CuFe4Zr4Si4Ge in P-1 was studied in ML-DFT-r2SCAN, where its Debye temperature (ΘD) equals 502 K.
RhPtSnCuScMg in R3m was studied in ML-DFT-r2SCAN, where its Debye temperature (ΘD) equals 287 K.
ZnGaRhO4 in Imma was studied in ML-DFT-r2SCAN, where its Debye temperature (ΘD) equals 502 K.
Within ML-DFT-r2SCAN, Al2InSiPd8 in Fmmm is found to have a Debye temperature (ΘD) of 305 K.
AuNb3Ta4 in P4/mmm was studied in ML-DFT-r2SCAN, where its Debye temperature (ΘD) equals 264 K.
Within ML-DFT-r2SCAN, Co7MnSr2P3 in I-4m2 is found to have a Debye temperature (ΘD) of 413 K.
Within ML-DFT-r2SCAN, VCa5P4 in C2/m is found to have a Debye temperature (ΘD) of 359 K.
CsBa5 in Cmmm was studied in ML-DFT-r2SCAN, where its Debye temperature (ΘD) equals 105 K.
Within ML-DFT-r2SCAN, Zn2GaGeMo4 in Pmmm is found to have a Debye temperature (ΘD) of 402 K.
GaIn3Ti12 in P4/mmm was studied in ML-DFT-r2SCAN, where its Debye temperature (ΘD) equals 406 K.
Within ML-DFT-r2SCAN, Pt2NiSi3 in Pnma is found to have a Debye temperature (ΘD) of 394 K.
Within ML-DFT-r2SCAN, Al4Sr3Ge2 in C2/m is found to have a Debye temperature (ΘD) of 359 K.